Output of a DFT surrogate for real and hypothetical materials (not simulated directly).

formula  space group  case  method  remark  result
InSe(0001) [P$\bar{6}$m2]/spinel ZnCr$_2$O$_4$(100) interface  -  -  ML-r2SCAN+rVV10  this method failed a lab check  work of separation 0.4 J/m²
Ba$_2$LaAlSe$_5$  #36  at T = 300 K  ML-DFT-r2SCAN  -  isotopically pure lattice thermal conductivity 1.5 W/(m K)
bcc Na(110)/cubic C(100) interface  -  -  ML-r2SCAN+rVV10  this method failed a lab check  work of separation 1.8 J/m²
PtSn–Al$_2$O$_3$ interface  -  -  ML-DFT-r2SCAN  a learned potential made the glass; this method failed a lab check  effective work function 4.5 eV
cubic GaP(110)/hexagonal WSe$_2$(0001) junction  -  -  ML-r2SCAN+rVV10 with HSE06 band edges  -  valence offset (film less substrate) -0.7 eV
V$_3$Ge–AlN(10$\bar{1}$0) interface  -  -  ML-r2SCAN with HSE06 band edges  this method failed a lab check  electron barrier 2.5 eV
Tl$_2$Te$_3$O$_7$  #2  O interstitial  ML-DD-RSH-CAM  further charges may be stable  transition level above valence band (+1/0) 1.4 eV
Cs$_2$SnAsH  #11  -  ML-DFT-HSE06  -  predicted band gap 1.1 eV